Machine-learning estimates, not calculations

{"compound": "Y(0001)/ZnTiO3(0001) interface", "method": "ML-estimated r2SCAN+rVV10", "remark": "this method failed a lab check: a work of adhesion's change between two substrates", "work of separation W_sep [J/m^2]": 2.78}
{"compound": "P-3m1 Co2AlSi2(0001)/I4/m Ti4O5(101)", "method": "ML-estimated r2SCAN+rVV10", "work of separation W_sep [J/m^2]": 3.68}
{"compound": "Pm-3m ThTe(110)/P-3m1 Mg3Sb2(0001)", "method": "ML-estimated r2SCAN+rVV10", "remark": "this method failed a lab check: work of separation", "work of separation W_sep [J/m^2]": 1.24}
{"compound": "Fm-3m Pb(100)/I-42m Zr3GeO8(001)", "method": "ML-estimated r2SCAN+rVV10", "remark": "this method failed a lab check: work of separation", "work of separation W_sep [J/m^2]": 0.51}
{"compound": "P6_3/mmc Be(0001)/Pm-3m Ni3Ge(110)", "method": "ML-estimated r2SCAN+rVV10", "work of separation W_sep [J/m^2]": 4.34}
{"compound": "Fm-3m Pb(110)/R-3m KErS2(0001)", "method": "ML-estimated r2SCAN+rVV10", "remark": "this method failed a lab check: work of separation", "work of separation W_sep [J/m^2]": 0.23}
{"compound": "P6_3/mmc Ta4AlC3(0001)/I4/mmm Hf3Te2(001)", "method": "ML-estimated r2SCAN+rVV10", "work of separation W_sep [J/m^2]": 1.64}
{"compound": "Pd(001)/4H-structured SiC(11−20) interface", "method": "ML-estimated r2SCAN+rVV10", "remark": "this method failed its lab check", "work of separation W_sep [J/m^2]": 3.55}